Output of a DFT surrogate for real and hypothetical materials (not simulated directly).

According to ML-r2SCANh, Mg₄CdZnSbAs₃ (space group R3, #146) has a static εr of 18.7.